Estimates, from a fitted model

# ML-estimated zero-frequency dielectric constant; ML-estimated incompressibility [GPa]
CuAu3O2 7.7, 90
Te0.95S0.05O2 21.6, 50
KOCeN 17.4, 80
AgCO 8.0, 47
BaPt(CrO3)2 12.1, 110
Cd0.8Mn0.2Br2 [R-3m, No. 166] 8.6, 23
Ca4YBi3O10 20.9, 67
K3RbI4 4.98, 12
Tb3GaS5O 15.7, 90
Pr2MnCoO6 18.1, 160
Bi4Nb3O15Tl3 52, 56
Ba2Si2NiO7 8.8, 100
AgIn3O5 11.2, 160
OBr2 5.7, 11
Hg2CdOsO6 14.1, 100
Mg0.7Cu0.3O 11.1, 150